Output of a DFT surrogate for possibly hypothetical materials

ML-r²SCAN gives Sr3Y3Sb4 (space group C2/m) a predicted band gap of 0.0 eV.
ML-r²SCAN predicts that HfIrPdZn (space group I-4m2) has a bulk modulus K of 201 GPa.
ML-r2SCAN+rVV10 with HSE06 band edges gives CuPd(110) on SnO2(110) (rutile structure) an electron barrier height of 0.0 eV.
ML-r²SCAN gives In1 S4 Sb1 (space group P2/m) a shear modulus of 18 GPa.
ML-r2SCAN+rVV10 with HSE06 band edges gives the Nb_S defect in Mo1 S4 W1 (space group P-3m1) (under the most favorable growth conditions for the defect) (remark: further charges may be stable) a defect formation energy at mid-gap of 3.5 eV.
ML-r2SCAN+rVV10 predicts that the La1 O1 Rb1 Sb2 Zn2 (111) surface (space group P4/nmm) has a surface energy of 0.5 J/m².
ML-r2SCAN+U gives Br1 Ca2 H2 I1 O2 (space group Cm) a shear modulus of 13 GPa.
ML-r2SCAN+rVV10 gives amorphous Ti0.5La0.36Nb0.14O1.89 (remark: a learned potential made the glass) a modulus of elasticity of 97 GPa.
ML-r²SCAN predicts that Hf2Ga3 on α-Ga2O3(0001) has an interfacial energy per unit area (γ_int) of -1.4 J/m².
ML-r²SCAN gives the L12 NbIr3 (110) surface a work function φ of 4.5 eV.
ML-DD-RSH-CAM predicts that the Li_Zn defect in Be1 Ge2 N4 Zn1 (space group I-4) (remark: further charges may be stable) has a (0/-1) charge transition level above the VBM of 0.9 eV.
ML-r²SCAN gives the Nb3Te/GaSb(110) interface an interfacial energy per unit area (γ_int) of 0.6 J/m².
ML-r2SCAN+rVV10 predicts that amorphous Ga0.59Pb0.26P0.15O1.52 (remark: a learned potential made the glass) has a mass density ρ_m of 5.6 g/cm³.
ML-r2SCAN with hybrid band edges gives amorphous Al0.7Ta0.3O1.54N0.17 on GaSb (remark: a learned potential made the glass; this method failed a lab check) a conduction band offset (barrier for electrons) of 1.9 eV.
ML-r²SCAN gives a neutral W vacancy in W4N8H7 (space group R3m) (W-rich) an E_f of 2.7 eV.
ML-r2SCAN+rVV10 predicts that TiAl(101) deposited on RuO2(110) (remark: this method failed a lab check) has an ideal work of separation of 4.8 J/m².
ML-r2SCAN+U predicts that B2 Ba1 Co1 O5 (space group P21/c) has a bulk modulus K of 76 GPa.
ML-r²SCAN predicts that ScTi3AlTlC2 (space group P-6m2) has a shear modulus of 100 GPa.
ML-DD-RSH-CAM predicts that interstitial H in Cs3NbS4 (space group Pnma) (remark: further charges may be stable) has a (0/-1) charge transition level above the VBM of 3.4 eV.
ML-RPBE gives the D019 Zr3Al (0001) surface an E_ad of H using RPBE of -1.1 eV.
ML-r2SCAN+rVV10 gives Pnma LaAsTe(001) on Pm-3m ScPt3(110) (remark: this method failed a lab check) an ideal work of separation of 2.6 J/m².
ML-r2SCAN+rVV10 gives Nb5 S20 Sb3 (space group Cm) a bulk modulus K of 28 GPa.
ML-HSE gives the (201) surface of SnGe2O4 (space group Pbam) (from the bulk band edges) a VBM depth below vacuum of 5.9 eV.
ML-r²SCAN predicts that Sn dissolved in Cu at 450 K has a Gibbs energy of GB segregation of -0.6 eV.